Surrogate-model predictions

With surrogate r2SCAN+rVV10, we obtain for Pnma PrScO3(100) on Cmc21 Bi2GeO5(110) a work of separation (WoS) of 1.48 J m⁻².
With surrogate r2SCAN+rVV10, we obtain for Td-TaIrTe₄(001) deposited on β-PbF₂(110) (remark: this method failed a lab check: work of separation) a work of separation (WoS) of 0.25 J m⁻².
Calculations on bcc Mo(100) deposited on tetragonal Sn(101) with surrogate r2SCAN+rVV10 yield a work of separation (WoS) of 3.81 J m⁻².
With surrogate r2SCAN+rVV10, we obtain for cubic CoAl(110) deposited on Cu3Au-type PaIr₃(100) a work of separation (WoS) of 4.72 J m⁻².
Calculations on rhombohedral Sr₂NBr(101̄4) deposited on orthorhombic RbO(011) with surrogate r2SCAN+rVV10 yield a work of separation (WoS) of 0.29 J m⁻².
With surrogate r2SCAN+rVV10, we obtain for W(110) on BaWO₄(101) (remark: this method failed a lab check: a work of adhesion's change between two substrates) an interfacial cleavage energy of 0.63 J m⁻².
With surrogate r2SCAN+rVV10, we obtain for hexagonal ZnO(101̄0) deposited on rhombohedral RbSmSe₂(101̄1) a work of separation (WoS) of 0.65 J m⁻².
Calculations on tetragonal Ta₂Si(101) deposited on hexagonal Pt₂Si₃(101̄0) with surrogate r2SCAN+rVV10 yield a work of separation (WoS) of 3.33 J m⁻².
With surrogate r2SCAN+rVV10, we obtain for cubic ZrMo₂(110) deposited on hexagonal Ti₂InN(0001) a work of separation (WoS) of 4.22 J m⁻².
With surrogate r2SCAN+rVV10, we obtain for Pbcn W2C(101) on P-3m1 TiTe2(0001) a work of separation (WoS) of 1.7 J m⁻².
Calculations on cubic K₂PtCl₆(110) deposited on tetragonal BaTiO₃(110) with surrogate r2SCAN+rVV10 yield a work of separation (WoS) of 0.38 J m⁻².
Calculations on fcc Th(111) deposited on hexagonal Ho(0001) with surrogate r2SCAN+rVV10 yield a work of separation (WoS) of 2.58 J m⁻².
Calculations on P63/mcm Sc5Ge3(0001) on P4/mmm FePd(001) with surrogate r2SCAN+rVV10 yield a work of separation (WoS) of 3.34 J m⁻².
Calculations on Cu₃Au(111) on Mo₂B(101) with surrogate r2SCAN+rVV10 (remark: this method has passed no lab check, and failed one on pairs that react) yield an interfacial cleavage energy of 3.49 J m⁻².
With surrogate r2SCAN+rVV10, we obtain for hexagonal NbB₂(101̄1) deposited on antiperovskite Ti₃InN(110) a work of separation (WoS) of 4.48 J m⁻².
With surrogate r2SCAN+rVV10, we obtain for fcc Ag(111) deposited on monoclinic Nb₂O₅(100) (remark: this method failed a lab check: work of separation) a work of separation (WoS) of 0.75 J m⁻².
Calculations on Fd-3m YRh2(110) on P63/mmc Ti(0001) with surrogate r2SCAN+rVV10 yield a work of separation (WoS) of 4.97 J m⁻².
Calculations on tetragonal NbAs(001) deposited on hexagonal V₂AlC(0001) with surrogate r2SCAN+rVV10 yield a work of separation (WoS) of 4.83 J m⁻².
With surrogate r2SCAN+rVV10, we obtain for tetragonal MgF₂(100) deposited on tetragonal AgAlSe₂(101) a work of separation (WoS) of 0.37 J m⁻².
Calculations on rock-salt InTe(110) deposited on fcc Co(111) with surrogate r2SCAN+rVV10 yield a work of separation (WoS) of 1.91 J m⁻².
Calculations on Cmcm ZrSi(010) on C2/m Pt3Si(10-1) with surrogate r2SCAN+rVV10 yield a work of separation (WoS) of 3.44 J m⁻².
With surrogate r2SCAN+rVV10, we obtain for cubic NbO(100) deposited on trigonal CaZn₂P₂(0001) (remark: this method failed a lab check: work of separation) a work of separation (WoS) of 1.54 J m⁻².
With surrogate r2SCAN+rVV10, we obtain for Pb(001) on CoSi₂(111) (remark: this method has passed no lab check, and failed one on pairs that react) an interfacial cleavage energy of 1.7 J m⁻².
Calculations on cubic HfN(100) deposited on hexagonal Sc₅Si₃(101̄0) with surrogate r2SCAN+rVV10 yield a work of separation (WoS) of 2.42 J m⁻².
With surrogate r2SCAN+rVV10, we obtain for rhombohedral GaF₃(101̄4) deposited on cubic Rb₂TeCl₆(100) a work of separation (WoS) of 0.39 J m⁻².
With surrogate r2SCAN+rVV10, we obtain for Os(0001) on B-ended ScB2(11−21) (aluminium diboride structure) (remark: this method has passed no lab check, and failed one on pairs that react) an interfacial cleavage energy of 4.94 J m⁻².
Calculations on Pnma MoGe2(100) on Pm-3m YbPd(111) with surrogate r2SCAN+rVV10 yield a work of separation (WoS) of 2.67 J m⁻².
With surrogate r2SCAN+rVV10, we obtain for Pnnm FeAs2(010) on Pnma CaTiO3(010) a work of separation (WoS) of 0.55 J m⁻².
With surrogate r2SCAN+rVV10, we obtain for orthorhombic Na₂PtO₂(010) deposited on rock-salt SrPo(100) a work of separation (WoS) of 0.75 J m⁻².
With surrogate r2SCAN+rVV10, we obtain for pyrochlore Bi₂Ru₂O₇(110) deposited on monoclinic Hf₂Te(100) a work of separation (WoS) of 3.51 J m⁻².
With surrogate r2SCAN+rVV10, we obtain for tetragonal Ta₂Se(001) deposited on orthorhombic perovskite NaMgF₃(010) (remark: this method failed a lab check: work of separation) a work of separation (WoS) of 0.3 J m⁻².
Calculations on Sr(111) on C-terminated Ti₃AlC(111) with surrogate r2SCAN+rVV10 (remark: this method has passed no lab check, and failed one on pairs that react) yield an interfacial cleavage energy of 2.16 J m⁻².